Estimates for ideal, clean interfaces

ML-r2SCAN+rVV10 run on KNO₃ (112̄0) with an Ag₃Sn (100) overlayer (remark: this method failed a lab check: work of separation) finished: interfacial work of separation = 0.39 J/m2
ML-r2SCAN+rVV10 run on bcc W (100) with a LaGa₂ (101̄2) overlayer finished: interfacial work of separation = 4 J/m2
ML-r2SCAN+rVV10 run on Fd-3m LaMg2(110) on R-3m KYS2(10-14) (remark: this method failed a lab check: work of separation) finished: interfacial work of separation = 0.78 J/m2
ML-r2SCAN+rVV10 run on Mg₂Si (110) with a RbCl (110) overlayer finished: interfacial work of separation = 0.59 J/m2
ML-r2SCAN+rVV10 run on Cr₅B₃ (112) with a hexagonal Co (0001) overlayer finished: interfacial work of separation = 4.86 J/m2
ML-r2SCAN+rVV10 run on AlF₃ (101̄1) with a fcc Co (110) overlayer (remark: this method failed a lab check: work of separation) finished: interfacial work of separation = 0.66 J/m2
ML-r2SCAN+rVV10 run on ScPt (110) with a Ta₂N (0001) overlayer finished: interfacial work of separation = 3.72 J/m2
ML-r2SCAN+rVV10 run on Im-3m Cr(100) on I-4 InPS4(100) (remark: this method failed a lab check: work of separation) finished: interfacial work of separation = 2.16 J/m2
ML-r2SCAN+rVV10 run on Ag₃Sn (001) with a Ti₂O (101̄0) overlayer finished: interfacial work of separation = 3.45 J/m2
ML-r2SCAN+rVV10 run on RuB₂ (210) (ruthenium diboride structure) with an Y (0001) overlayer (remark: this method has passed no lab check, and failed one on pairs that react) finished: interfacial work of separation = 3.58 J/m2
ML-r2SCAN+rVV10 run on Fm-3m LaMg3(110) on I41md TaAs(001) finished: interfacial work of separation = 2.99 J/m2
ML-r2SCAN+rVV10 run on Pm-3n Nb3Pt(110) on Pm-3m HoHg(110) finished: interfacial work of separation = 3.33 J/m2